Estimated by a model fitted to DFT

| Compound | Space group | Case | Theory | Remark | Transition level above valence band (+6/+5) [eV] |
|---|---|---|---|---|---|
| monoclinic HfO2 | P21/c, #14 | Co(i)-N(i) pair | ML-predicted hybrid DFT (HSE06) | shallow levels aren't counted | 0.47 |